Estimated by a model fitted to DFT

compound  functional  remark  interfacial work of separation [J/m^2]
face-centered cubic Ni(100) grown on cubic ThO$_2$(111)  surrogate r²SCAN+rVV10  this method failed a lab check: work of separation  1.46